Machine-learning estimates, not calculations

2H-aluminium nitride, Ti_Al-As_Al; surrogate hybrid DFT (HSE06) (remark: shallow levels aren't counted); charge-state transition level (+/2+) referenced to the VBM 2.47 eV
β-trisilicon tetranitride, Sn_Si-P_Si; estimated hybrid DFT (HSE06) (remark: shallow levels aren't counted); charge-state transition level (3-/-) referenced to the VBM 4.81 eV
ordered Hf0.5Zr0.5O2 in Pc, P_Zr-Al_Hf, an ordered alloy; ML-hybrid DFT (HSE06) (remark: shallow levels aren't counted); charge-state transition level (0/+) referenced to the VBM 0.92 eV
monoclinic hafnium(IV) oxide in P21/c, H_i-Fe_i; estimated hybrid DFT (HSE06) (remark: shallow levels aren't counted); charge-state transition level (3-/2-) referenced to the VBM 5.67 eV
rutile tin(IV) oxide in P42/mnm, C_i-S_O; surrogate hybrid DFT (HSE06) (remark: shallow levels aren't counted); charge-state transition level (2+/4+) referenced to the VBM 1.81 eV
diamond cubic elemental silicon, V_Si-Ge_Si; ML-predicted hybrid DFT (HSE06) (remark: shallow levels aren't counted); charge-state transition level (-/0) referenced to the VBM 0.71 eV
hexagonal gallium mononitride, H_i-Sb_Ga; ML-estimated hybrid DFT (HSE06) (remark: shallow levels aren't counted); charge-state transition level (+/3+) referenced to the VBM 1.58 eV
hexagonal lanthanum sesquioxide in P-3m1, La_i-Br_O; ML-hybrid DFT (HSE06) (remark: shallow levels aren't counted); charge-state transition level (2-/0) referenced to the VBM 5.02 eV
alpha-aluminum(III) oxide in R-3c, Cu_i-Zr_Al; estimated hybrid DFT (HSE06) (remark: shallow levels aren't counted); charge-state transition level (0/+) referenced to the VBM 6.22 eV
C in Fd-3m, B on C's site next to interstitial vanadium (V, which isn't a vacancy); estimated hybrid DFT (HSE06) (remark: shallow levels aren't counted); charge-state transition level (0/+) referenced to the VBM 3.24 eV
beta-gallium sesquioxide in C2/m, Ta_Ga-C_O; ML-hybrid DFT (HSE06) (remark: shallow levels aren't counted); charge-state transition level (0/2+) referenced to the VBM 2.65 eV
cubic ceric oxide, C_O-C_Ce; ML-estimated hybrid DFT (HSE06) (remark: shallow levels aren't counted); charge-state transition level (2+/4+) referenced to the VBM 2.21 eV
bixbyite In2O3 in Ia-3, Na on In's site next to interstitial Mn; estimated hybrid DFT (HSE06) (remark: shallow levels aren't counted); charge-state transition level (+/2+) referenced to the VBM 1.01 eV
alpha-quartz germanium(IV) oxide in P3121, S_O-C_O; ML-hybrid DFT (HSE06) (remark: shallow levels aren't counted); charge-state transition level (+/2+) referenced to the VBM 2.27 eV
monoclinic zirconium(IV) oxide, vanadium interstitial next to the Cr interstitial; surrogate hybrid DFT (HSE06) (remark: shallow levels aren't counted); charge-state transition level (2+/3+) referenced to the VBM 2.91 eV
zincblende indium monophosphide in F-43m, Mn_i-C_In; surrogate hybrid DFT (HSE06) (remark: shallow levels aren't counted); charge-state transition level (-/0) referenced to the VBM 1.3 eV
zircon-type hafnium(IV) silicate, Ni_i-W_Hf; ML-estimated hybrid DFT (HSE06) (remark: shallow levels aren't counted); charge-state transition level (2-/-) referenced to the VBM 5.9 eV
zincblende Si0.5Ge0.5, Ge_i-Mg_Si, an ordered alloy; estimated hybrid DFT (HSE06) (remark: shallow levels aren't counted); charge-state transition level (0/+) referenced to the VBM 0.01 eV
α-quartz silicon(IV) oxide, F_i-Y_Si; ML-estimated hybrid DFT (HSE06) (remark: shallow levels aren't counted); charge-state transition level (2-/-) referenced to the VBM 3.58 eV
zircon (ZrSiO4), Ta_Si-La_Si; ML-hybrid DFT (HSE06) (remark: shallow levels aren't counted); charge-state transition level (-/0) referenced to the VBM 5.58 eV
BN in F-43m, C on N's site next to interstitial K; ML-predicted hybrid DFT (HSE06) (remark: shallow levels aren't counted); charge-state transition level (0/+) referenced to the VBM 0.39 eV
cubic yttrium sesquioxide in Ia-3, F_i-As_Y; ML-predicted hybrid DFT (HSE06) (remark: shallow levels aren't counted); charge-state transition level (+/2+) referenced to the VBM 0.62 eV
4H-carborundum, Cr_i-Sc_Si; estimated hybrid DFT (HSE06) (remark: shallow levels aren't counted); charge-state transition level (-/0) referenced to the VBM 2.93 eV
wurtzite BeO in P63mc, Be on O's site next to Ta on Be's site; surrogate hybrid DFT (HSE06) (remark: shallow levels aren't counted); charge-state transition level (3+/5+) referenced to the VBM 1.68 eV